compound  functional  remark  result
a-WO$_3$–Y$_2$O$_3$–Ta$_2$O$_5$–HfO$_2$ (68.3 mol% WO$_3$, 12.2 mol% Y$_2$O$_3$, 9.8 mol% Ta$_2$O$_5$, 9.8 mol% HfO$_2$)  ML-r2SCAN+rVV10  a learned potential made the glass  density 6.10 g/cm³
cubic CaS (100) on a tetragonal Ba$_2$SnO$_4$ (001) substrate  ML-r2SCAN+rVV10  this method failed a lab check  work of separation 0.71 J/m²